These calculated values have been blurred a little, so none is exact

## monoclinic gallium(III) oxide, N substituting for O paired with Fe substituting for Ga
approximate DFT-HSE06 results
remark: the host may rearrange around Fe_Ga–N_O(+5); Fe_Ga–N_O(+5) may not be converged
association energy (Fermi level at the host's own trapped hole's level, positive = bound): -0.69 eV

## 4H-SiC in P63mc, C on Si's site next to interstitial N
approximate DFT-HSE06 results
remark: C_Si–N_i(0) can rearrange into a lower defect; C_Si–N_i can rearrange into a lower defect; N_i can rearrange into a lower defect
association energy ((C_Si-N_i) (q = 0) formed from C_Si (q = 0) + N_i (q = 0), positive = bound): 2.15 eV